ML-r2SCAN+rVV10 gives the CoPt(100)/As2Se3(010) interface (remark: this method failed a lab check) a work of separation of 2.03 J/m2.